Properties predicted by machine learning for known or invented materials (not simulated directly):

Bi(01-12) on a BAs(110) substrate; ML-r2SCAN+rVV10 (remark: this method failed a lab check); work of interfacial separation: 0.7 J m-2